Properties predicted by machine learning for real and hypothetical materials (not calculations):

With ML-r²SCAN+rVV10, we obtain for P4/mmm TiAl(001) grown on I4/mmm Ba₄As₂O(001) (remark: this method failed a lab check) a work of separation of 1.43 J/m².
Calculations on I4₁/amd Sn(101) grown on Fm3̄m CaO(100), lattice match 2 with ML-r²SCAN+rVV10 (remark: this method failed a lab check) yield a work of separation of 0.61 J/m².